AlGdCl6 (C2, monoclinic) by ML-r²SCAN+rVV10 -> hole mass 2.72 m_e
Ni2NbTe3 (P21/m, monoclinic) by ML-r²SCAN+rVV10 -> plasma frequency 2.02 eV
Pb6ScS4O (Cmcm, orthorhombic) by ML-r²SCAN -> resistivity at 300 K 84 μΩ cm
TiO2(101) [P42/mnm]/trigonal Nd2O2Se(0001) interface by ML-r²SCAN+rVV10 (remark: this method failed a lab check) -> work of separation 1.62 J/m²
Sn (I41/amd), dilute La solute by ML-r²SCAN -> heat of solution from its element -1.61 eV
BaSrGaSi (P63/mcm) by ML-r²SCAN -> plasma frequency 2.22 eV
MoZnCa2O6 (Pmmm, orthorhombic), Ca-on-Zn antisite (Ca_Zn), in the growth that favours it most by ML-r²SCAN with HSE06 band edges (remark: further charges may be stable) -> formation energy with Fermi level in mid gap 1.21 eV
BaTl4AgBS9 (Pmn21) by ML-r²SCAN -> bulk modulus 34.1 GPa
4H-SiC(0001) covered by YAs by ML-r²SCAN -> interface energy 2.14 J/m²
MgSiAsP (I212121, orthorhombic) by ML-r²SCAN -> predicted band gap 1.51 eV
a-Nb0.57Sc0.43O2.07 by ML-r²SCAN with HSE06's shift (remark: a learned potential made the glass; this method failed a lab check) -> predicted Tauc gap 4.36 eV
junction between GaAsSb (Sb fraction 0.4375) and GaAsP (P fraction 0.75) on Al0.75Ga0.25P(110) by ML-HSE06+SOC (remark: this method failed a lab check) -> hole barrier from the first layer into the second 1.19 eV